Estimates for ideal, clean interfaces

orthorhombic AuSn<sub>4</sub>(010) on a fcc Rh(111) substrate
functional: surrogate r2SCAN+rVV10
work of separation (WoS): 3 J/m²

C15 MgCu<sub>2</sub>(111) on a rhombohedral KPrS<sub>2</sub>(0001) substrate
functional: surrogate r2SCAN+rVV10
remark: this method failed a lab check: work of separation
work of separation (WoS): 0.5 J/m²

cubic MgPd(110) on an orthorhombic PtSi(100) substrate
functional: surrogate r2SCAN+rVV10
work of separation (WoS): 2.7 J/m²

CrB-type TaB(111) on a tetragonal Cu<sub>2</sub>HgSiTe<sub>4</sub>(001) substrate
functional: surrogate r2SCAN+rVV10
remark: this method failed a lab check: work of separation
work of separation (WoS): 1.8 J/m²

Hf(0001) on Al2O3(0001) (corundum structure)
functional: surrogate r2SCAN+rVV10
remark: this method failed a lab check: a work of adhesion's change between two substrates
interfacial cleavage energy: 1.9 J/m²

YB<sub>2</sub>(10−11) covered by Y(0001)
functional: surrogate r2SCAN+rVV10
remark: this method has passed no lab check, and failed one on pairs that react
interfacial cleavage energy: 2.6 J/m²

NaCl(001) covered by Ni(001)
functional: surrogate r2SCAN+rVV10
remark: this method failed a lab check: a work of adhesion's change between two substrates
interfacial cleavage energy: 0.6 J/m²

LaInO<sub>3</sub>(100) covered by Pb(111)
functional: surrogate r2SCAN+rVV10
remark: this method failed a lab check: a work of adhesion's change between two substrates
interfacial cleavage energy: 0.8 J/m²

Pb(001) on B-ended MoB2(0001) (rhombohedral MoB2 structure)
functional: surrogate r2SCAN+rVV10
remark: this method has passed no lab check, and failed one on pairs that react
interfacial cleavage energy: 1.4 J/m²

HfGeO<sub>4</sub>(112) covered by Au(111)
functional: surrogate r2SCAN+rVV10
remark: this method failed a lab check: a work of adhesion's change between two substrates
interfacial cleavage energy: 0.9 J/m²

orthorhombic Ru<sub>5</sub>Si<sub>3</sub>(110) on a chalcopyrite MgGeP<sub>2</sub>(110) substrate
functional: surrogate r2SCAN+rVV10
remark: this method failed a lab check: work of separation
work of separation (WoS): 3 J/m²

trigonal Ti<sub>2</sub>O(0001) on a hcp Er(0001) substrate
functional: surrogate r2SCAN+rVV10
work of separation (WoS): 3.6 J/m²

cubic FeCo(110) on a tetragonal ZrS(001) substrate
functional: surrogate r2SCAN+rVV10
work of separation (WoS): 2 J/m²

L10 MnPt(001) on a tetragonal TiAl(101) substrate
functional: surrogate r2SCAN+rVV10
work of separation (WoS): 4 J/m²

tetragonal MoO<sub>2</sub>(001) on a tetragonal AcOBr(001) substrate
functional: surrogate r2SCAN+rVV10
remark: this method failed a lab check: work of separation
work of separation (WoS): 0.4 J/m²

Pm-3m ScAl3(110) on Pna21 BiInO3(100)
functional: surrogate r2SCAN+rVV10
remark: this method failed a lab check: work of separation
work of separation (WoS): 2.5 J/m²

β-BeO<sub>2</sub>H<sub>2</sub>(001) on a rhombohedral BaTiF<sub>6</sub>(11-20) substrate
functional: surrogate r2SCAN+rVV10
work of separation (WoS): 0.5 J/m²

CaWO<sub>4</sub>(001) covered by K(110)
functional: surrogate r2SCAN+rVV10
remark: this method failed a lab check: a work of adhesion's change between two substrates
interfacial cleavage energy: 0.6 J/m²

tetragonal CoPt(001) on an orthorhombic SrRuO<sub>3</sub>(100) substrate
functional: surrogate r2SCAN+rVV10
work of separation (WoS): 2.6 J/m²

α-Pt<sub>2</sub>Si(101) on a c-BN(110) substrate
functional: surrogate r2SCAN+rVV10
remark: this method failed a lab check: work of separation
work of separation (WoS): 1.4 J/m²

TiAl-terminated Ti<sub>3</sub>AlN(111) covered by RuAl(110)
functional: surrogate r2SCAN+rVV10
remark: this method has passed no lab check, and failed one on pairs that react
interfacial cleavage energy: 4.8 J/m²

Pnma PdSi(011) on P42/mnm MoO2(101)
functional: surrogate r2SCAN+rVV10
work of separation (WoS): 1.9 J/m²

bcc Li(111) on a hexagonal K<sub>3</sub>As(0001) substrate
functional: surrogate r2SCAN+rVV10
remark: this method failed a lab check: work of separation
work of separation (WoS): 0.6 J/m²

β-Mo<sub>2</sub>N(101) on a rhombohedral KPrS<sub>2</sub>(10-14) substrate
functional: surrogate r2SCAN+rVV10
remark: this method failed a lab check: work of separation
work of separation (WoS): 1.8 J/m²

bcc Cs(110) on a tetragonal TiAlN<sub>2</sub>(001) [rock salt (100)] substrate
functional: surrogate r2SCAN+rVV10
work of separation (WoS): 0.4 J/m²

rhombohedral HgIn(10-14) on a monoclinic As<sub>2</sub>Te<sub>3</sub>(100) substrate
functional: surrogate r2SCAN+rVV10
remark: this method failed a lab check: work of separation
work of separation (WoS): 0.6 J/m²

cubic CoAl(110) on a cubic Ir(100) substrate
functional: surrogate r2SCAN+rVV10
work of separation (WoS): 5.5 J/m²

P4/mmm TiAl(110) on Im-3m Fe(110)
functional: surrogate r2SCAN+rVV10
work of separation (WoS): 4.3 J/m²

tetragonal YSi<sub>2</sub>(103) on a tetragonal NbAs(103) substrate
functional: surrogate r2SCAN+rVV10
work of separation (WoS): 1.5 J/m²

antiperovskite Ti<sub>3</sub>InN(110) on a tetragonal ZnSnAs<sub>2</sub>(110) substrate
functional: surrogate r2SCAN+rVV10
remark: this method failed a lab check: work of separation
work of separation (WoS): 3.1 J/m²

Pm-3m YB6(110) on P-4m2 AlInAs2(112) [zincblende (110)]
functional: surrogate r2SCAN+rVV10
remark: this method failed a lab check: work of separation
work of separation (WoS): 1.6 J/m²

rock-salt LaBi(100) on a hexagonal V<sub>2</sub>AlC(0001) substrate
functional: surrogate r2SCAN+rVV10
work of separation (WoS): 2.3 J/m²